Properties predicted by machine learning for known or invented materials.

Compound; Space group; Method; Remark; Result
amorphous SiO2/HfO2 with an oxide layer of 75% Sn and 25% C; -; ML-r2SCAN; "a learned potential made the glass; this method failed a lab check; the HfO2 is largely crystalline"; threshold voltage shift -0.082 V
tetragonal AsCa4S4Sc; P4/nmm, #129; ML-r2SCAN; -; predicted bandgap energy 0.11 eV